Machine-learning estimates, not calculations

Si_Zn bound to a nearest-neighbour Zn vacancy [-2] in ZnS (zinc-blende) was studied in ML-r2SCAN, where its energy barrier for diffusion (excluding formation) equals 1.93 eV.
An interstitial K atom in the first coordination shell of the Ge monovacancy in germanium was studied in ML-predicted HSE06 (remark: shallow levels aren't counted), where its thermodynamic 0/-1 level above the valence band equals 0.09 eV.
The first-neighbour pair formed by one Ti atom in place of a host Si atom and Pt occupying one Si site in diamond cubic Si was studied in surrogate HSE06, where its pair binding energy at total charge -1 equals 0.52 eV.
Within ML-predicted HSE06, the first-neighbour pair formed by one B atom in place of a host Hf atom and W on the Hf sublattice in monoclinic HfO2 is found to have a binding energy in the neutral charge state of 3.12 eV.
The As_N-Nb_Al pair in 2H-AlN was studied in estimated HSE06 (remark: shallow levels aren't counted), where its location of ε(-1/-2) above the valence band edge equals 5.52 eV.
Aluminum substituting for magnesium next to substitutional hafnium on the magnesium sublattice in MgO in Fm-3m was studied in ML-estimated HSE06, where its binding energy (attraction positive) for Al_Mg(+1) + Hf_Mg(+1) → Al_Mg–Hf_Mg(+2) equals -0.3 eV.
Cr_int, q = +3 in ZrO2 in P42/nmc (tetragonal) was studied in ML-estimated r2SCAN, where its migration barrier equals 2.49 eV.
The nearest-neighbour configuration of a single Ni atom replacing Ga and In on the Ga sublattice in wurtzite GaN in P63mc was studied in ML-estimated HSE06 (remark: shallow levels aren't counted), where its energy of the 0/-1 transition above the valence band top equals 0.97 eV.
Within estimated HSE06, substitutional Ca on the Al site paired with an extra O atom between lattice sites at nearest-neighbour distance in α-Al2O3 in R-3c is found to have a binding energy in the neutral charge state of 1.56 eV.
Within ML-HSE06, As on Si's site next to S on C's site in 4H-SiC (remark: shallow levels aren't counted) is found to have a ε(+2/+1) − E_V of 1.52 eV.
Ge on La's site next to N on O's site in hexagonal La2O3 was studied in ML-HSE06, where its pair binding energy at total charge -4 equals 0 eV.
Ti substituting for Ge next to Hf on the Ge sublattice in quartz-type GeO2 was studied in ML-HSE06, where its defect-pair binding energy for Hf_Ge(0) + Ti_Ge(+1) → Hf_Ge–Ti_Ge(+1) equals 0.39 eV.
Within ML-predicted HSE06, C on O's site next to interstitial N in β-Ga2O3 (remark: shallow levels aren't counted) is found to have a transition level above valence band (+3/+1) of 2.57 eV.
N substituting for O paired with a Be_i interstitial in α-quartz SiO2 was studied in ML-HSE06 (remark: shallow levels aren't counted), where its transition level above valence band (+1/-1) equals 6.66 eV.
Within ML-estimated HSE06, the nearest-neighbour configuration of one Ge atom in place of a host Ga atom and the Sc-on-Zn substitution in crystalline InGaZnO4, with Ga and Zn ordered in rows is found to have a fixed-charge binding energy (q = +2) of -0.27 eV.
Within ML-predicted HSE06, Ge on the Zn sublattice in the first coordination shell of a single H interstitial in wurtzite ZnO is found to have a binding energy (positive if they attract) (Ge_Zn(0) + H_i(+1) → Ge_Zn–H_i(+1)) of 0.57 eV.
Within ML-estimated HSE06, the Br_O-Zn_In pair in bixbyite In2O3 in Ia-3 is found to have a neutral complex dissociation energy of 2.92 eV.
An interstitial Li atom and the N_i defect on neighbouring sites in zinc-blende GaAs was studied in ML-estimated HSE06 (remark: shallow levels aren't counted), where its E(+1/0) − E_VBM equals 0.19 eV.
The nearest-neighbour pair of the Co interstitial and one As atom in place of a host O atom in anatase TiO2 in I41/amd was studied in ML-estimated HSE06, where its fixed-charge binding energy for As_O(-1) + Co_i(+1) → As_O–Co_i(0) equals 0.35 eV.
Within surrogate HSE06, an As atom occupying an O site paired with a Zn_Y substitution in cubic Y2O3 in Ia-3 (remark: shallow levels aren't counted) is found to have a transition level above valence band (-1/-2) of 3.3 eV.
Rhenium replacing a hafnium atom next to the oxygen vacancy in hafnon, HfSiO4 was studied in ML-HSE06 (remark: shallow levels aren't counted), where its transition level above valence band (+5/+4) equals 1.03 eV.
Within ML-estimated HSE06, the nearest-neighbour configuration of Mg occupying one B site and As occupying one N site in h-BN in P63/mmc (remark: shallow levels aren't counted) is found to have a location of ε(+3/+2) above the valence band edge of 0.74 eV.
The O vacancy directly beside Zr substituting for Hf in HfZrO4 in Pc (an ordered alloy) was studied in ML-estimated HSE06 (remark: shallow levels aren't counted), where its thermodynamic -1/-2 level above the valence band equals 5.08 eV.
Within ML-estimated HSE06, the first-neighbour pair formed by the Cr interstitial and O at a site normally held by N in orthorhombic Si2N2O (remark: shallow levels aren't counted) is found to have a +2/+1 ionization level above the VBM of 1.85 eV.